Estimated by a model fitted to DFT

R-3m MgCN2(01-12) on P21/c HfO2(10-1); surrogate r2SCAN+rVV10; work of separation: 1.5 J/m²
I41/amd YSi2(101) on Fm-3m Au(110); surrogate r2SCAN+rVV10; work of separation: 2.8 J/m²
Ta2AlC(0001) [P63/mmc] covered by DyH2(111) [Fm-3m]; surrogate r2SCAN+rVV10; work of separation: 2.7 J/m²
Sr2Sn(100) [Pnma] covered by ZnO(10-10) [P63mc]; surrogate r2SCAN+rVV10; work of separation: 1.5 J/m²
WN(10-10) [P-6m2] covered by PtSi(011) [Pnma]; surrogate r2SCAN+rVV10; work of separation: 1.5 J/m²
In(110) [I4/mmm] covered by Ta2B(101) [I4/mcm]; surrogate r2SCAN+rVV10; work of separation: 2.8 J/m²
Sc2S3(001) [Fddd] covered by Fe4N(110) [Pm-3m]; surrogate r2SCAN+rVV10 (remark: this method failed a lab check: work of separation); work of separation: 1.9 J/m²
Ti2GaN(0001) [P63/mmc] covered by Ra(110) [Im-3m]; surrogate r2SCAN+rVV10; work of separation: 1.6 J/m²
Rb2Se3(010) [Cmc21] covered by KI(100) [Fm-3m]; surrogate r2SCAN+rVV10; work of separation: 0.2 J/m²
Pm-3m Ti3InN(111) on Fm-3m Ag(100); surrogate r2SCAN+rVV10; work of separation: 2.6 J/m²
Ba3SiO5(001) [I4/mcm] covered by TbN(100) [Fm-3m]; surrogate r2SCAN+rVV10; work of separation: 0.8 J/m²
Pm-3m HfRu(110) on R-3m RbLaO2(10-14); surrogate r2SCAN+rVV10 (remark: this method failed a lab check: work of separation); work of separation: 1 J/m²
Co2Al9(101) [P21/c] covered by ZrB2(0001) [P6/mmm]; surrogate r2SCAN+rVV10; work of separation: 4.2 J/m²
I41/amd Sn(110) on Pm-3n V3Si(100); surrogate r2SCAN+rVV10; work of separation: 2.9 J/m²
Al5C3N(0001) [P63/mmc] covered by CrI3(0001) [R-3]; surrogate r2SCAN+rVV10; work of separation: 0.4 J/m²
KBr(100) [Fm-3m] covered by Pd4S(001) [P-421c]; surrogate r2SCAN+rVV10 (remark: this method failed a lab check: work of separation); work of separation: 0.6 J/m²